Q: What does ML-r2SCAN give for triclinic Hf13MgZn9In2Pt3 (space group P1, no. 1)?
A: The bulk over shear modulus is 2.51.

Q: What does ML-r2SCAN + SOC give for monoclinic FeOsSe4 (space group P2/m, no. 10)?
A: The valence spin splitting is 0.00 meV.